Machine-learning estimates, not calculations

At the ML-HSE06 level, Ca on Hf's site next to Lu on Hf's site in HfO2 (Pca21) (remark: shallow levels aren't counted) shows an ε(+2/+1) − Ev of 0.35 eV.
At the ML-estimated HSE06 level, a nearest-neighbor C(Si)–Cu(i) pair in zincblende SiGe (an ordered alloy) shows an association energy (energy cost of separating the pair) for Fermi level at the conduction band minimum of 0.51 eV.
According to ML-predicted HSE06, a nearest-neighbor As(N)–Co(i) pair in w-aluminium nitride has an association energy (energy cost of separating the pair) for As(N)⁰ + Co(i)⁰ ⇌ (As(N)–Co(i))⁰ of 0.48 eV.
According to ML-HSE06, a nearest-neighbor V(Si)–Co(i) pair in 4H-carborundum has an association energy (energy cost of separating the pair) for V(Si)⁻² + Co(i)⁰ ⇌ (V(Si)–Co(i))⁻² of 4.03 eV.
According to ML-r2SCAN, interstitial W diffusion in InGaZnO4 (indium gallium zinc oxide) (P2/m) (ordered crystalline, q = +3) has a migration barrier of 1.23 eV.
At the ML-predicted r2SCAN level, interstitial C diffusion in In2O3 (diindium trioxide) (Ia-3) (bixbyite, q = +4) shows a migration barrier of 1.69 eV.
According to ML-estimated HSE06, a nearest-neighbor I(O)–O(i) pair in alpha-aluminum(III) oxide (R-3c) (remark: shallow levels aren't counted) has an ε(+2/+1) − Ev of 0.97 eV.
At the ML-estimated HSE06 level, a nearest-neighbor B(Ca)–P(Ca) pair in CaF2 (calcium difluoride) (Fm-3m) shows an association energy (energy cost of separating the pair) for B(Ca)⁺¹ + P(Ca)⁺¹ ⇌ (B(Ca)–P(Ca))⁺² of 0.97 eV.